ML estimates (not first-principles results).

AlAs0.5Sb0.5/Al0.625Ga0.375As0.5Sb0.5 on InAs(001) by ML-HSE06 with spin–orbit coupling (remark: this method failed a lab check) => barrier height for electrons going from AlAs0.5Sb0.5 to Al0.625Ga0.375As0.5Sb0.5 0.06 eV
In0.9375Al0.0625As0.875Sb0.125/In0.8125Al0.1875As0.75Sb0.25 on GaSb(001) by ML-HSE06 with spin–orbit coupling (remark: this method failed a lab check) => barrier height for electrons going from In0.9375Al0.0625As0.875Sb0.125 to In0.8125Al0.1875As0.75Sb0.25 0.22 eV
interface of AlAs0.875P0.125 with In0.0625Ga0.9375As, strained to In0.25Al0.75As (001) by ML-HSE06 with spin–orbit coupling (remark: this method failed a lab check) => barrier height for electrons going from AlAs0.875P0.125 to In0.0625Ga0.9375As -0.25 eV
interface of Ge with In0.125Al0.3125Ga0.5625P0.875Sb0.125, strained to Si0.625Ge0.375 (001) by ML-HSE06 with spin–orbit coupling (remark: this method failed a lab check) => barrier height for electrons going from Ge to In0.125Al0.3125Ga0.5625P0.875Sb0.125 -0.03 eV
interface of ZnS0.4375Te0.5625 with MgS, strained to GaAs (110) by ML-HSE06 with spin–orbit coupling (remark: this method failed a lab check) => barrier height for electrons going from ZnS0.4375Te0.5625 to MgS 0.22 eV
In0.125Al0.75Ga0.125N/In0.1875Al0.8125N on ZnO(0001) by ML-HSE06 with spin–orbit coupling (remark: this method failed a lab check) => barrier height for electrons going from In0.125Al0.75Ga0.125N to In0.1875Al0.8125N -0.13 eV
interface of MgS0.8125Se0.1875 with In0.5Ga0.5As0.875P0.125, strained to GaAs (110) by ML-HSE06 with spin–orbit coupling (remark: this method failed a lab check) => barrier height for electrons going from MgS0.8125Se0.1875 to In0.5Ga0.5As0.875P0.125 -0.76 eV
interface of Si0.25Ge0.6875Sn0.0625 with Si0.09375Ge0.90625, strained to Si (001) by ML-HSE06 with spin–orbit coupling (remark: this method failed a lab check) => barrier height for electrons going from Si0.25Ge0.6875Sn0.0625 to Si0.09375Ge0.90625 0.11 eV
Hg0.3125Zn0.6875S/In0.1875Ga0.8125As0.75Sb0.25 on AlP0.3125Sb0.6875(001) by ML-HSE06 with spin–orbit coupling (remark: this method failed a lab check) => barrier height for electrons going from Hg0.3125Zn0.6875S to In0.1875Ga0.8125As0.75Sb0.25 0.10 eV
interface of In0.625Ga0.375As0.125P0.875 with GaAs, strained to GaAs (001) by ML-HSE06 with spin–orbit coupling (remark: this method failed a lab check) => barrier height for electrons going from In0.625Ga0.375As0.125P0.875 to GaAs 0.03 eV
interface of In0.5Al0.5As with In0.25Al0.4375Ga0.3125As, strained to In0.375Al0.625As (001) by ML-HSE06 with spin–orbit coupling (remark: this method failed a lab check) => barrier height for electrons going from In0.5Al0.5As to In0.25Al0.4375Ga0.3125As 0.00 eV
interface of In0.1875Al0.125Ga0.6875As0.75P0.25 with In0.1875Ga0.8125As0.875P0.125, strained to InP (110) by ML-HSE06 with spin–orbit coupling (remark: this method failed a lab check) => barrier height for electrons going from In0.1875Al0.125Ga0.6875As0.75P0.25 to In0.1875Ga0.8125As0.875P0.125 -0.17 eV
interface of Zn0.625Cd0.375Se with MgSe, strained to GaAs (001) by ML-HSE06 with spin–orbit coupling (remark: this method failed a lab check) => barrier height for electrons going from Zn0.625Cd0.375Se to MgSe 0.78 eV
interface of In0.125Ga0.875As0.875P0.125 with In0.5Ga0.5As0.1875P0.8125, strained to GaAs (110) by ML-HSE06 with spin–orbit coupling (remark: this method failed a lab check) => barrier height for electrons going from In0.125Ga0.875As0.875P0.125 to In0.5Ga0.5As0.1875P0.8125 0.14 eV
interface of InP with In0.6875Ga0.3125As0.1875P0.8125, strained to GaAs (001) by ML-HSE06 with spin–orbit coupling (remark: this method failed a lab check) => barrier height for electrons going from InP to In0.6875Ga0.3125As0.1875P0.8125 0.04 eV
interface of Hg0.3125Mg0.6875S with Al0.9375Ga0.0625As, strained to GaAs (001) by ML-HSE06 with spin–orbit coupling (remark: this method failed a lab check) => barrier height for electrons going from Hg0.3125Mg0.6875S to Al0.9375Ga0.0625As 0.67 eV
interface of Zn0.6875Cd0.3125Se with GaAs0.5625Sb0.4375, strained to InP (001) by ML-HSE06 with spin–orbit coupling (remark: this method failed a lab check) => barrier height for electrons going from Zn0.6875Cd0.3125Se to GaAs0.5625Sb0.4375 0.08 eV
interface of In0.8125Al0.1875As0.625P0.375 with Al0.125Ga0.875As0.3125Sb0.6875, strained to InP (001) by ML-HSE06 with spin–orbit coupling (remark: this method failed a lab check) => barrier height for electrons going from In0.8125Al0.1875As0.625P0.375 to Al0.125Ga0.875As0.3125Sb0.6875 0.43 eV
interface of InP with AlAs0.25Sb0.75, strained to InP (001) by ML-HSE06 with spin–orbit coupling (remark: this method failed a lab check) => barrier height for electrons going from InP to AlAs0.25Sb0.75 0.60 eV
interface of In0.75Al0.25As0.5625P0.4375 with In0.6875Al0.3125As0.75Sb0.25, strained to In0.75Al0.25As (110) by ML-HSE06 with spin–orbit coupling (remark: this method failed a lab check) => barrier height for electrons going from In0.75Al0.25As0.5625P0.4375 to In0.6875Al0.3125As0.75Sb0.25 0.08 eV
interface of In0.25Al0.75N with Al0.875Ga0.125N, strained to ZnO (0001) by ML-HSE06 with spin–orbit coupling (remark: this method failed a lab check) => barrier height for electrons going from In0.25Al0.75N to Al0.875Ga0.125N 0.95 eV
interface of Zn0.6875Cd0.3125Se with Hg0.0625Zn0.9375S0.5625Te0.4375, strained to InP (110) by ML-HSE06 with spin–orbit coupling (remark: this method failed a lab check) => barrier height for electrons going from Zn0.6875Cd0.3125Se to Hg0.0625Zn0.9375S0.5625Te0.4375 0.31 eV
interface of GaAs0.6875P0.3125 with In0.5Al0.5As, strained to GaAs (001) by ML-HSE06 with spin–orbit coupling (remark: this method failed a lab check) => barrier height for electrons going from GaAs0.6875P0.3125 to In0.5Al0.5As -0.06 eV
interface of In0.25Ga0.75As with In0.875Ga0.125As, strained to In0.75Al0.25As (001) by ML-HSE06 with spin–orbit coupling (remark: this method failed a lab check) => barrier height for electrons going from In0.25Ga0.75As to In0.875Ga0.125As -0.16 eV